Estimates, from a fitted model

Table. ML-estimated polycrystalline bulk modulus [GPa].
Ag0.08Pd0.92Te2 = 63
S2IrGe8 = 89
potassium calcium fluoride = 50
K7Ni3Ag9Rh6O24 = 67
La2Ge4N6Zr = 108
yttrium zirconate = 167
FeKTe2 = 20.0
Ag0.08Ba0.92Se3 = 30.2